Q: What does ML-DFT-r2SCAN give for an amorphous SiO₂/HfO₂ gate stack with 50% Li–50% Sr oxide dipole layer (remark: a learned potential made the glass; this method failed a lab check; the HfO2 is largely crystalline)?
A: The threshold shift is -1.05 V.

Task: estimate the ML-r²SCAN+rVV10 result for a TiBa₂O₄(103) slab (P4₃22, #95).
Answer: surface energy 1.0 J/m²

Q: What does ML-r²SCAN+rVV10 with HSE06 band edges give for Sn on In's site in In2Te3 (I41md) (in the growth that favours it most) (remark: further charges may be stable)?
A: The formation energy with Fermi level in mid gap is 0.8 eV.

Task: estimate the ML-DFT-HSE06 result for Ni₃Cu₃H₈S₁₀ (P-3m1, #164).
Answer: estimated band gap 0.1 eV

Q: What does ML-r²SCAN+rVV10 with HSE06 band edges give for Fm-3m CaF2(111) on Cmc21 Ag5SbS4(110)?
A: The valence offset (film less substrate) is -3.9 eV.

Q: What does ML-DFT-r2SCAN give for Ag₂U₂SmTbO₁₀ (Cmme, #67)?
A: The formation energy is -2.9 eV per atom.

Task: estimate the ML-r²SCAN+U+rVV10 result for TcCeBa₂O₆ (Fm-3m, #225).
Answer: bulk modulus 153 GPa

Q: What does ML-DD-RSH-CAM give for a F-on-Se substitution in Nb₂RbPSe₁₀ (Pc, #7) (remark: further charges may be stable)?
A: The transition level above valence band (0/-1) is 1.1 eV.

Q: What does ML-DFT-HSE06 give for N on O's site in Al2Mo3O12 (Pbcn) (remark: further charges may be stable)?
A: The transition level above valence band (0/-1) is 2.4 eV.

Q: What does ML-r²SCAN, quasi-harmonic to first order give for Ga₂IrCr (Fm-3m, #225)?
A: The mean linear thermal expansion at 300 K by r2SCAN is 13 10⁻⁶/K.

Q: What does ML-DFT-r2SCAN give for an isolated Sn solute atom in Zr (P6₃/mmc, #194)?
A: The heat of solution from its element is -1.3 eV.

Task: estimate the ML-r²SCAN+U result for Mn₂KCs₃Br₈ (P-3m1, #164).
Answer: hole mass 7 m_e

Q: What does ML-r²SCAN+rVV10 with HSE06 band edges give for tetragonal InGaSb₂(100) [zincblende (110)] covered by delafossite PtCoO₂(0001) (remark: this method failed a lab check)?
A: The electron barrier is -0.1 eV.

Task: estimate the ML-r²SCAN+rVV10 result for amorphous gallium indium tantalum oxide (Ga₀.₇₅In₀.₁₃Ta₀.₁₂O₁.₆₂) (remark: a learned potential made the glass).
Answer: formation energy -2.1 eV/atom

Q: What does ML-r²SCAN+rVV10 with HSE06 band edges give for a PbFCl-type BaHBr(001)/cubic Sc₂O₃(110) junction?
A: The valence offset (film less substrate) is 0.8 eV.

Q: What does ML-DFT-r2SCAN give for an InAgCs₂F₆(110) slab (Fm-3m, #225)?
A: The ionization potential is 6.3 eV.

Task: estimate the ML-DFT-r2SCAN result for a GaSn gate on a-ZrO₂ (remark: a learned potential made the glass).
Answer: unrelaxed work of separation 0.6 J/m²

Q: What does ML-r²SCAN+rVV10 with HSE06 band edges give for an orthorhombic GeF₂(100)/cubic antiperovskite Ca₃PN(110) junction?
A: The valence offset (film less substrate) is -2.7 eV.

Q: What does ML-r²SCAN with HSE06 band edges give for a LaB₆/Ga₂AsSb(110) Schottky junction (remark: this method failed a lab check)?
A: The electron barrier is 0.1 eV.

Task: estimate the ML-DFT-HSE06 result for Pb3Mn3(TeO6)(VO4)2 (P321).
Answer: electronic permittivity 4.2

Q: What does ML-DFT-r2SCAN give for a Sn₂Ag₄La(151) slab (Cmmm, #65)?
A: The work function is 4.0 eV.

Task: estimate the ML-HSE06+SOC result for In₀.₁₂₅Ga₀.₈₇₅As₀.₁₂₅Sb₀.₈₇₅/In₀.₉₃₇₅Al₀.₀₆₂₅As₀.₁₂₅P₀.₈₇₅ on a (001) GaSb substrate (remark: this method failed a lab check).
Answer: hole barrier from the first layer into the second 0.7 eV

Task: estimate the ML-DFT-r2SCAN result for NiRa₂N₂ (I4/mmm, #139).
Answer: mean electron effective mass 1.4 electron masses

Task: estimate the ML-DFT-r2SCAN result for a Ti₂Sc₂O₇(010) slab (P2₁/c, #14).
Answer: ionization potential 7.6 eV